Estimates from a network trained on simulations for possibly hypothetical materials (not simulated directly).

We ran ML-r2SCAN+U on a (100) slab of CrSnSiO6 (space group #102) and found that its filled surface states above valence top is 0.333 eV.

When a (01-12) slab of Ba3(PO4)2 (space group #166) is calculated with ML-DFT (r2SCAN), the filled surface states above valence top is 0.436 eV.

When a (101) slab of ordered Ca0.5Sr0.5Cl2 (space group #88) is calculated with ML-DFT (r2SCAN), the filled surface states above valence top is 0.466 eV.

When a (11-20) slab of LuLiO2 (space group #166) is calculated with ML-DFT (r2SCAN), the filled surface states above valence top is 0.217 eV.

We ran ML-DFT (r2SCAN) on a (130) slab of BiYO3 (space group #33) and found that its filled surface states above valence top is 0.257 eV.

We ran ML-DFT (r2SCAN) on a (210) slab of Cs8Zn7NiF24 (space group #221) and found that its filled surface states above valence top is 0.216 eV.

When a (010) slab of CoNbO4 (space group #12) is calculated with ML-r2SCAN+U, the filled surface states above valence top is 0.540 eV.

When the (100) surface of HgScS2F (space group P4/nmm) is calculated with ML-DFT (r2SCAN), the filled surface states above valence top is 0.176 eV.

We ran ML-r2SCAN+U on a (0001) slab of Mg4VO5 (space group #164) and found that its filled surface states above valence top is 0.223 eV.

We ran ML-r2SCAN+U on the (110) surface of Mn2In2O7 (space group Fd-3m) and found that its filled surface states above valence top is 0.456 eV.

We ran ML-DFT (r2SCAN) on a (100) slab of Ta2O5 (space group #12) and found that its filled surface states above valence top is 0.96 eV.

We ran ML-DFT (r2SCAN) on the (12-3) surface of Ho4Zr3O12 (space group P1) and found that its filled surface states above valence top is 0.546 eV.